InP(100) contacted by CoAl | ML-DFT-r2SCAN | interfacial energy γ 1.17 J m-2
amorphous Ge58Si18Se24 | ML-r2SCAN with HSE06's shift (remark: a learned potential made the glass; this method failed a lab check) | predicted Tauc optical gap 0.73 eV
Sr4GaTaO8 (space group Cmmm), at 300 K | ML-DFT-r2SCAN | lattice contribution to thermal conductivity in the isotopically pure limit 3.6 W/(m K)
AgSc2F12 (space group P-1), (001) surface | ML-r2SCAN+rVV10 | ionisation energy 9.64 eV